The numbers that follow are not calculations or measurements: all are machine-learned estimates of what the specified method would give. Some random noise has been added.

The value we adopt for the ML-estimated HSE06 association energy (energy released on pairing, with all species neutral) of a pair of adjacent defects in Si comprising an extra vanadium atom between lattice sites and substitutional Cl is about 2.08 eV.
The neutral complex binding energy for F occupying one Ge site and the vanadium interstitial side by side in SiGe, according to ML-estimated HSE06, is 2.4 eV.
As for the defect in Ge made by adding the Pt_i defect to the N4V complex (remark: all defects neutral), the incremental interstitial binding energy with ML-estimated HSE06 comes out at 0.88 eV.
Based on ML-estimated HSE06, the total complex binding energy (summed formation energies of the neutral constituents minus that of the neutral cluster) for the Te3AsV cluster in Si is estimated at 9.9 eV.
Method: ML-estimated HSE06; property: neutral-interstitial binding energy; structure: a single vanadium interstitial held at a vacancy decorated with three Bi on adjacent substitutional sites in Ge; value: 1.33 eV.
Our ML-estimated HSE06 estimate of the pair binding energy (energy of the isolated neutral defects minus that of the neutral pair) for the 1NN complex of As occupying one Ge site with an extra O atom between lattice sites in SiGe (F-43m) is 0.7 eV.
Next is an extra Zn atom between lattice sites added to a monovacancy with four C substituted in its first shell in Ge, where ML-estimated HSE06 puts the interstitial detachment energy (cost of moving the added interstitial far from the cluster, all species neutral) at 4.50 eV.
Q: What is the ML-estimated HSE06 overall cluster binding energy (all species neutral, positive when more stable than the fully separated parts) for the Se2V complex in silicon? A: about 5.6 eV.
